Machine-learning estimates for real and hypothetical materials:

Ag$_4$TiSc$_5$ in P4/mmm, tetragonal by ML-r2SCAN meta-GGA -> ε$_2$ at 1 eV excluding the intraband (Drude) term 26